Neural-network predictions (not calculations).

[ML-r2SCAN] amorphous SiO2/HfO2 with an oxide layer of 75% Ga and 25% La (remark: a learned potential made the glass; this method failed a lab check; the HfO2 is largely crystalline): threshold voltage shift = -0.154 V
[ML-r2SCAN+rVV10] Ga2O3 (11−20) (corundum type)/Pt3Sn (111) interface (remark: this method failed a lab check): W_sep = 1.18 J m-2
[ML-r2SCAN+D4] AcLa3As4S12 in Cmc2_1, #36, (150)-oriented surface: surface formation energy = 0.50 J m-2
[ML-HSE06] Pb4TiSe6 in Cc, #9: predicted band gap = 1.86 eV
[ML-r2SCAN] Y4HfZrSc4N10 in I4/m, #87, (100)-oriented surface: surface formation energy = 1.30 J m-2
[ML-r2SCAN] Hf3CuO in Cmcm, (201) surface: surface formation energy = 1.91 J m-2
[an ML model of the study of a defect (r2SCAN, against HSE06's band edges)] Ca2SnSiP4 in I-4, #82, Al_Si center (remark: further charges may be stable): defect formation enthalpy at mid-gap E_F under the growth conditions most favourable to the defect = 0.45 eV
[ML-r2SCAN+D3] melt-quenched amorphous Ge–Te (21 at.% Ge and 79 at.% Te) (remark: a learned potential made the glass): formation energy = 0.08 eV atom⁻¹